However they are worded, all statements below give machine-learned estimates of the named method's results, not calculations or measurements. Some random noise has been added.

Question: For Ga on In's site next to N on P's site in zinc-blende InP (F-43m), what is the E$_{bind}$ (positive means attraction) for neutral pair from neutral constituents in ML-estimated HSE06? Answer: 0.1 eV.
Question: For an In-for-Si substitution next to a Cl interstitial defect (In_{Si}–Cl_{i}) in Si2N2O (Cmc21), what is the association energy (positive means attraction) for neutral defects in ML-estimated HSE06? Answer: about 1.45 eV.
The predicted binding energy (positive if they attract) (between neutral defects) for a N_{i}-Mo_{i} pair in C-type scandium sesquioxide, using ML-estimated HSE06, is 4.5 eV.
For the binding energy (positive if bound) for neutral defects for substitutional hafnium on the lanthanum site paired with copper at an interstitial site (Hf_La–Cu_i) in rhombohedral perovskite lanthanum aluminate, the ML-estimated HSE06 value is 2.2 eV.
Q: What is the ML-estimated HSE06 Eb (neutral pair from neutral constituents, energy released on pairing) for the As_O–Cd_Sn pair in rutile SnO2? A: about 3.2 eV.
Checked the ML-estimated HSE06 binding energy E_b (neutral pair from neutral constituents, > 0 is attractive) for the Fe–Bi complex (Feᵢ–Bi_As) in cubic boron arsenide (F4̄3m, cubic) and got 0.3 eV.
Note that the ML-estimated HSE06 binding energy (positive if they attract) (between neutral defects) for the Na_i-Sb_Te complex in CdTe (cadmium(II) telluride) is about 1.6 eV.
In ML-estimated HSE06, the pairing energy (positive means attraction) for neutral defects associated with the complex formed by Se substituting for O and the Cl interstitial in wurtzite BeO (No. 186) is 0.8 eV.
With the ML-estimated HSE06 functional, the binding energy (positive if they attract) (between neutral defects) for Cd on C's site next to interstitial Zn in C (Fd-3m) works out to 4.8 eV.
In the ML-estimated HSE06 description of Te occupying one Se site with B substituting for W as its nearest neighbour in WSe2 monolayer, the neutral binding energy (referenced to the two isolated neutral defects, positive if pairing is favoured) is 0.69 eV.
For the nearest-neighbour pair of a single Br atom replacing Se and a single Si atom replacing Se in MoSe2 monolayer, ML-estimated HSE06 gives the binding energy (energy released when two neutral defects form a neutral pair) as about 1.3 eV.
Density functional theory with ML-estimated HSE06 puts the binding energy (positive if they attract) (between neutral defects) for Sb(C)–V(Si) in zinc-blende carborundum at 7.3 eV.
Checked the ML-estimated HSE06 complex binding energy (neutral pair from neutral constituents, positive = bound) for As on O's site next to P on O's site in ceria (CeO2) (Fm-3m) and got 1.46 eV.
Using ML-estimated HSE06, we find that the E_b for neutral pair from neutral constituents (energy released on pairing) for a carbon atom occupying a zinc lattice site neighboring an interstitial aluminum atom (C_{Zn}–Al_{i}) in cubic ZnTe is 2.92 eV.
If ML-estimated HSE06 is used for the Wᵢ-Ta_Ga associate in wurtzite GaN (No. 186), the resulting binding energy (positive if they attract) (between neutral defects) is about 0.7 eV.
With the ML-estimated HSE06 functional, the complex binding energy (neutral defects, energy cost of separating the pair) for a vacancy of Sb next to interstitial Al in zinc-blende GaSb (F-43m) works out to 3.5 eV.
